In0.875Ga0.125As0.125P0.875/ZnSe1−xTex (x = 0.1875) heterojunction, pseudomorphic on InP(110); ML-HSE06 with spin–orbit coupling (remark: this method failed a lab check); valence-band offset (first layer minus the second layer) 0.2 eV